1. monoclinic Ga2Ag2AsO6 (space group C2/m): ML-r²SCAN+U bulk modulus (K) 94 GPa
2. monoclinic Pd2Mo2MgHfSr (space group Pm): ML-r²SCAN bulk modulus (K) 86 GPa